Machine-learning estimates for known or invented materials (not calculations).

MgZr5Zn4 (P4/mmm) / ML-r²SCAN / formation enthalpy -0.23 eV atom⁻¹
Tb2Ag2Zn15 (R-3m) / ML-r²SCAN / plasma energy 4.30 eV
amorphous 67.4HfO2-20.2ZrO2-6.7Al2O3-5.6Nb2O5 (mol%) / ML-r2SCAN+rVV10 (remark: a learned potential made the glass) / density 7.68 g/cm3
Hf (P6_3/mmc), Mn as a dilute alloying solute / ML-r²SCAN / solution enthalpy referenced to the pure solute element 0.42 eV
Al4Sn3O12 (P2_12_12) / ML-r²SCAN / bulk modulus 199 GPa
a-Sb17Ga9S51Te23 / ML-r2SCAN+D3 (remark: a learned potential made the glass) / estimated band gap excluding tail states 1.12 eV
HoScS3 (Pnma) / ML-r²SCAN / high-frequency dielectric constant 7.17
amorphous Fe73Ga14Zr13 alloy / ML-r²SCAN (remark: a learned potential made the glass; the modulus is about 15% above a fully relaxed glass's) / modulus of elasticity in tension 122 GPa